1. Cd₂Zn₄Mg₃O₉ [Cm]: ML-r2SCAN shifted to the HSE06 gap onset of direct absorption at 10 per μm 3.49 eV